# Estimates from a network trained on simulations

With ML-DFT-r2SCAN, we obtain for La2ScIr2 (space group P4/mbm) a free-carrier plasma energy without interband screening of 2.81 eV. With ML-DFT-r2SCAN, we obtain for Hf8BRu6F (space group P63mc) a free-carrier plasma energy without interband screening of 2.09 eV. With ML-DFT-r2SCAN, we obtain for LaHf2TeP4 (space group Cmcm) a free-carrier plasma energy without interband screening of 3.50 eV. With ML-DFT-r2SCAN, we obtain for LaRh6SiBi3 (space group P-6m2) a free-carrier plasma energy without interband screening of 3.06 eV. Calculations on CaPt2 (space group Fd-3m) with ML-DFT-r2SCAN yield a free-carrier plasma energy without interband screening of 4.82 eV. With ML-DFT-r2SCAN, we obtain for SrAlPt5Au5 (space group Cmcm) a free-carrier plasma energy without interband screening of 3.93 eV. Calculations on Nb8CAs3Se3 (space group R-3m) with ML-DFT-r2SCAN yield a free-carrier plasma energy without interband screening of 2.98 eV. With ML-DFT-r2SCAN, we obtain for Y16Ag7Pt8Au (space group P63/mmc) a free-carrier plasma energy without interband screening of 2.26 eV. Calculations on NbCoNi8Pt7 (space group P-1) with ML-DFT-r2SCAN yield a free-carrier plasma energy without interband screening of 3.89 eV. With ML-DFT-r2SCAN, we obtain for LiSc3Sb2Au3 (space group C2/m) a free-carrier plasma energy without interband screening of 2.30 eV. With ML-DFT-r2SCAN, we obtain for TaW4Sn (space group I4/mmm) a free-carrier plasma energy without interband screening of 3.84 eV. With ML-DFT-r2SCAN, we obtain for Pt4AuGa2 (space group Cmmm) a free-carrier plasma energy without interband screening of 4.84 eV. Calculations on SrLaPd5As2 (space group P4/mmm) with ML-DFT-r2SCAN yield a free-carrier plasma energy without interband screening of 3.42 eV. Calculations on SrMg4Ir2 (space group P42/mnm) with ML-DFT-r2SCAN yield a free-carrier plasma energy without interband screening of 4.00 eV. Calculations on BaNi6 (space group P63/mmc) with ML-DFT-r2SCAN yield a free-carrier plasma energy without interband screening of 3.50 eV. Calculations on SrAgGe3 (space group I4mm) with ML-DFT-r2SCAN yield a free-carrier plasma energy without interband screening of 5.39 eV. Calculations on Ta3GaNi3Pd9 (space group Pm) with ML-DFT-r2SCAN yield a free-carrier plasma energy without interband screening of 2.46 eV. With ML-DFT-r2SCAN, we obtain for Y2Rh3CuSn4 (space group Pmm2) a free-carrier plasma energy without interband screening of 4.17 eV. With ML-DFT-r2SCAN, we obtain for YScZr2N4 (space group Imma) a free-carrier plasma energy without interband screening of 6.00 eV. With ML-r2SCAN+U, we obtain for Pu2BrF6 (space group Immm) a free-carrier plasma energy without interband screening of 0.93 eV. With ML-DFT-r2SCAN, we obtain for Sm2Ni3Si5 (space group Ibam) a free-carrier plasma energy without interband screening of 3.36 eV. Calculations on HfGa2In (space group C2/m) with ML-DFT-r2SCAN yield a free-carrier plasma energy without interband screening of 5.16 eV. Calculations on VAu8Al2 (space group Cm) with ML-DFT-r2SCAN yield a free-carrier plasma energy without interband screening of 3.36 eV. With ML-DFT-r2SCAN, we obtain for MnCo4SnGe8 (space group I-42m) a free-carrier plasma energy without interband screening of 2.38 eV.